| formula | space group | theory | result |
|---|---|---|---|
| FeTi(SO4)3 | Cc | ML-HSE06 hybrid DFT | electronic part of the relative permittivity (ε$_{el}$) 3.05 |
| ZnAg$_2$SSe$_4$ | #82 | ML-r2SCANh | electronic part of the relative permittivity (ε$_{el}$) 7.82 |
| ZnCaSrAs$_2$ | #36 | ML-r2SCAN meta-GGA | clamped-ion permittivity ε$_∞$ computed with the r2SCAN functional 9.1 |
| BaGe$_7$N$_{10}$ | #7 | ML-r2SCAN meta-GGA | clamped-ion permittivity ε$_∞$ computed with the r2SCAN functional 4.76 |